Estimated by a model fitted to DFT

estimated HSE06 predicts that a complex of a sulfur substitutional on oxygen and a zinc substitutional on yttrium in bixbyite yttrium oxide has a binding energy of the complex (positive = bound) for E_F = E_v + E_g/2 of 1.27 eV.

ML-estimated HSE06 gives Be on Zn's site next to Lu on Zn's site in ZnTe (F-43m) a binding energy of the complex (positive = bound) for neutral defects of 0.15 eV.